crystal & space group & functional & remark & result \\
\hline
Zr$_{2}$CoSi$_{2}$Pd & Fm-3m, No. 225 & ML-r2SCAN & - & shear modulus G 91 GPa \\
β-Al0.75Ga1.25O3/β-Al0.75In0.25GaO3 on β-AlIn0.25Ga0.75O3(001) & - & an ML model of a dielectric-dependent hybrid + SOC & this method failed a lab check & valence band offset (β-Al$_{0.75}$Ga$_{1.25}$O$_{3}$ relative to β-Al$_{0.75}$In$_{0.25}$GaO$_{3}$) -0.03 eV \\